According to ML-r2SCAN+rVV10 with HSE06 band edges, a Fm-3m Au(110) contact on Pm-3m CsCl(110) (remark: this method failed a lab check) has an electron injection barrier of 3.3 eV.
According to ML-r2SCAN+rVV10 with HSE06 band edges, Fm-3m PbF2(110) on a F-43m AlP(110) substrate has a valence band offset ΔEv (positive if lower in AlP) of -2.7 eV.